Estimated by a model fitted to DFT

{"formula": "copper(I) bromide (100) [F-43m]/AgIn5Se8(001) [P-42m]", "xc": "ML-predicted r2SCAN+rVV10", "W_sep [J m-2]": 0.49}